Rough figures, taken from calculations and perturbed at random

approximate HSE predicts that the La(Zr)–N(O) pair in HZO (HfZrO4) (space group Pc) (compositionally ordered alloy) has a donor ionization energy (+1/0) of 3.4 eV.